TbY2Ga3B4Ir4 (space group P63/m)
functional: ML-DFT-r2SCAN
reflectivity at the dip: 40.9 %